Estimates, from a fitted model

ML-estimated formation enthalpy [eV/atom]
BaNa$_{2}$Sb$_{2}$P | -0.67
SnAs$_{2}$O$_{7}$ | -1.56
AsTe$_{3}$ [R3m] | -0.04
Cs2Se | -1.32
PO$_{2}$ | -2.17
Na2TlGaTe2S2 | -0.75
NdV$_{5}$O$_{14}$ | -2.59
Rb$_{4}$TaO$_{8}$ | -1.71
FS | -1.02
Nb$_{2}$Tl$_{6}$Ga$_{6}$Se$_{9}$S$_{8}$ | -0.74
Ag$_{2}$CuO$_{2}$ | -0.41
Nd$_{2}$Re$_{2}$SO$_{6}$ | -2.50
K$_{2}$SCl$_{6}$ [Fm-3m] | -1.14
CaPd | -0.66
TiSe$_{3}$O$_{8}$ | -1.46
In21Sn2Pt10 | -0.50
Gd$_{0.8}$Y$_{0.2}$I$_{3}$ | -1.58
Sr$_{3}$FeO$_{4}$F | -2.98
PdAs [Pnma] | -0.40
HoSeF | -3.13
Mg(BF$_{4}$)F | -3.43
SrZn$_{4}$ | -0.22
Sr$_{3}$Al | -0.12
Mo8O15 | -2.02
Tm3H4C4I13 | -0.57
In$_{5}$BO$_{9}$ | -2.03
NH$_{4}$HBr$_{2}$ | -0.55
Na$_{13}$Si$_{4}$ | -0.07
SiBi$_{2}$Xe$_{2}$O$_{4}$F$_{6}$ | -1.76
Li$_{2}$H$_{2}$SeS$_{5}$ | -0.48
Ta4As3 | -0.54
BeBi2O4 | -1.71